Surrogate-model predictions

estimated HSE06 predicts that Clᵢ–Liᵢ in Si (silicon) has a binding energy E_b (energy cost of separating the pair) for n-type limit, E_F = E_c of 0.68 eV.

ML-HSE06 predicts that O_N–Cuᵢ in GaN (gallium nitride) has a binding energy E_b (energy cost of separating the pair) for O_N (q = +1) + Cuᵢ (q = +1) → (O_N-Cuᵢ) (q = +2) of -0.47 eV.

surrogate r2SCAN gives Si diffusing interstitially in ordered ferroelectric HZO (Pc) (q = 0) a migration barrier of 1.28 eV.

estimated HSE06 predicts that O_S–P_W in 2H-tungsten disulfide (P6₃/mmc) has a binding energy E_b (energy cost of separating the pair) for O_S (q = 0) + P_W (q = 0) → (O_S-P_W) (q = 0) of 0.07 eV.

ML-estimated HSE06 gives Be_Al–Sn_Al in AlN (aluminum nitride) (remark: shallow levels aren't counted) a (+1/0) defect level above the top of the valence band of 0.46 eV.

estimated HSE06 gives Ga_Si–Sc_Si in β-silicon nitride a binding energy E_b (energy cost of separating the pair) for Ga_Si (q = 0) + Sc_Si (q = -1) → (Ga_Si-Sc_Si) (q = -1) of 0.21 eV.

ML-estimated HSE06 predicts that P_Ga–S_As in GaAs (gallium arsenide) has a binding energy E_b (energy cost of separating the pair) for P_Ga (q = 0) + S_As (q = +1) → (P_Ga-S_As) (q = +1) of 0.84 eV.

estimated HSE06 gives As on Hf's site next to Se on O's site in monoclinic HfO2 (P21/c) (remark: shallow levels aren't counted) a (+7/+5) defect level below the bottom of the conduction band of 5.33 eV.

estimated HSE06 gives W diffusing interstitially in tetragonal tin monoxide (P4/nmm) (q = +2) a migration barrier of 1.13 eV.

ML-HSE06 gives Sb_In–Fᵢ in InGaZnO₄ (IGZO) (P2/m) (an ordered alloy) a binding energy E_b (energy cost of separating the pair) for n-type limit, E_F = E_c of 0.72 eV.

ML-estimated HSE06 predicts that Ta_Sc–Mnᵢ in C-type scandium oxide (remark: shallow levels aren't counted) has a (−1/−2) defect level above the top of the valence band of 5.58 eV.

ML-predicted r2SCAN predicts that vacancy-mediated Lu diffusion on the Ti sublattice in anatase titanium dioxide (I4₁/amd) (q = -5) has a migration barrier of 2.4 eV.

ML-HSE06 predicts that Be_C–Oᵢ in 4H-silicon carbide has a binding energy E_b (energy cost of separating the pair) for E_F = E_v + E_g/2 of 1.93 eV.

ML-predicted r2SCAN predicts that S diffusing interstitially in ZnO (zinc oxide) (q = -2) has a migration barrier of 0.78 eV.

ML-HSE06 predicts that Ge_Zr–Na_Zr in monoclinic zirconia (P2₁/c) (remark: shallow levels aren't counted) has a (−3/−5) defect level above the top of the valence band of 4.33 eV.

surrogate HSE06 gives Cuᵢ–Fᵢ in MgO (magnesium oxide) (remark: shallow levels aren't counted) a (+1/0) defect level above the top of the valence band of 2.89 eV.